A fitted model's guesses (not calculations):

## GaAlAs2 (space group R3m), arsenic-site vacancy
ML-r2SCAN+rVV10 with HSE06 band edges results
remark: further charges may be stable
transition level above valence band (+1/0): 0.80 eV

## NiAl(110) on In2O3(01−12) (corundum structure)
ML-r2SCAN+rVV10 with HSE06 band edges results
electron barrier: -0.38 eV